Machine-learning estimates, not calculations

- Fm-3m BaF2(110) on I-42d CuAlS2(110): estimated r2SCAN+rVV10 work of separation 0.3 J/m²
- tetragonal NbPd3(001)/cubic ScAs(100) stack: estimated r2SCAN+rVV10 work of separation 3 J/m²
- fcc Au(110)/cubic SrZrO3(100) stack: estimated r2SCAN+rVV10 (remark: this method failed a lab check: work of separation) work of separation 1.3 J/m²
- I4/mmm WSi2(001) on Pm-3m NdHg(111): estimated r2SCAN+rVV10 work of separation 2.7 J/m²
- hexagonal NiAs(10-11)/chalcopyrite MgGeP2(100) stack: estimated r2SCAN+rVV10 (remark: this method failed a lab check: work of separation) work of separation 1.5 J/m²
- Cmcm ScSi(010) on P21/c LaTaO4(100): estimated r2SCAN+rVV10 (remark: this method failed a lab check: work of separation) work of separation 1.7 J/m²
- half-Heusler NbFeSb(110)/cubic InAs(110) stack: estimated r2SCAN+rVV10 work of separation 2.3 J/m²
- cubic LaRh2(100)/cubic LaPt2(110) stack: estimated r2SCAN+rVV10 work of separation 2.9 J/m²
- α-V2C(110)/CsCl-type TbZn(100) stack: estimated r2SCAN+rVV10 work of separation 3.7 J/m²
- hexagonal SrAs(10-10)/cubic GeTe(110) stack: estimated r2SCAN+rVV10 work of separation 1 J/m²
- tetragonal Ta5Ge3(101)/hexagonal MoC(11-20) stack: estimated r2SCAN+rVV10 work of separation 5.1 J/m²
- tetragonal InGaAs2(100) [zincblende (110)]/rhombohedral CdCN2(01-12) stack: estimated r2SCAN+rVV10 work of separation 0.5 J/m²
- Zn(0001) on Ta-ended Ta2N(0001) (ε-Fe2N structure): estimated r2SCAN+rVV10 (remark: this method has passed no lab check, and failed one on pairs that react) work of separation 3.4 J/m²
- P63/mmc Lu(10-11) on I41/amd HfSiO4(100): estimated r2SCAN+rVV10 (remark: this method failed a lab check: work of separation) work of separation 1.9 J/m²
- A15 Nb3Au(110)/cubic CdF2(110) stack: estimated r2SCAN+rVV10 (remark: this method failed a lab check: work of separation) work of separation 2.4 J/m²
- trigonal SiTe2(0001)/body-centered tetragonal In(101) stack: estimated r2SCAN+rVV10 work of separation 0.7 J/m²